Approximate values: calculated results with some random noise added.

Estimated unrelaxed work of adhesion for the tantalum(110)–ML molybdenum diselenide interface (approximate r²SCAN+rVV10): 1.6 J/m².
The approximate DFT-r2SCAN result for the unrelaxed W<sub>sep</sub> of largely disordered Ba<sub>3</sub>Zr on amorphous zirconia, with 7 interfacial O atoms per nm² (remark: a learned potential made the glass) is about 3.5 J/m².
System: RuY on amorphous hafnium silicate (remark: a learned potential made the glass); functional: approximate DFT-r2SCAN; unrelaxed W<sub>sep</sub>: about 2.58 J/m².
The table lists the approximate DFT-r2SCAN unrelaxed W<sub>sep</sub> for YZr on amorphous silica (remark: a learned potential made the glass) as about 2.9 J/m².
Q: What is the approximate DFT-r2SCAN unrelaxed W<sub>sep</sub> for crystalline RuTa on amorphous zirconia (remark: a learned potential made the glass)? A: 3.50 J/m².
Evaluating the unrelaxed work of adhesion for the yttrium(0001)–ML platinum diselenide interface with approximate r²SCAN+rVV10 gives about 3.18 J/m².
Turning to monolayer ZrS2 on As(01-12), the approximate r²SCAN+rVV10 unrelaxed work of adhesion amounts to about 0.15 J/m².
Applied to crystalline VWN<sub>2</sub> on amorphous alumina, with 7 interfacial O atoms per nm² (remark: a learned potential made the glass), approximate DFT-r2SCAN gives the unrelaxed W<sub>sep</sub> as about 2.86 J/m².
For the Td-MoTe<sub>2</sub>–ML indium monoselenide interface, approximate r²SCAN+rVV10 gives the unrelaxed work of adhesion as 0.2 J/m².
For crystalline TaWN<sub>2</sub> on amorphous zirconia, with 4.5 interfacial O atoms per nm² (remark: a learned potential made the glass), the unrelaxed W<sub>sep</sub> at the approximate DFT-r2SCAN level of theory is about 5.1 J/m².
Estimated unrelaxed W<sub>sep</sub> for Al<sub>3</sub>Ti on amorphous silica (remark: a learned potential made the glass) (approximate DFT-r2SCAN): about 0.7 J/m².
Checked the approximate r²SCAN+rVV10 unrelaxed work of adhesion for monolayer PtSe2 on Ga(010) and got about 0.44 J/m².
Within the approximate r²SCAN+rVV10 approximation, the unrelaxed work of adhesion for the silver(100)–ML tin selenide interface takes the value 0.8 J/m².
Modelling AlTa on amorphous Al2O3 (remark: a learned potential made the glass) with approximate DFT-r2SCAN, one finds that the unrelaxed W<sub>sep</sub> is 1.88 J/m².
System: monolayer SnO on TaC(100); functional: approximate r²SCAN+rVV10; unrelaxed work of adhesion: 0.98 J/m².
The short answer is that the approximate r²SCAN+rVV10 unrelaxed work of adhesion for the rhenium(10-10)–ML gallium telluride interface (remark: the sheet didn't stay whole) is about 1.9 J/m².
Here the unrelaxed work of adhesion for monolayer ZrS2 on In(001) is given by approximate r²SCAN+rVV10 as about 0.72 J/m².
